| compound | space group | method | result |
|---|---|---|---|
| Ca2PtCu2 | Immm | ML-r2SCAN | total density of states (TDOS) at E_F 0.421 per eV per atom |
| BaHfP2 | R-3m | ML-r2SCAN | optical reflectivity R at 633 nm 42.0 % |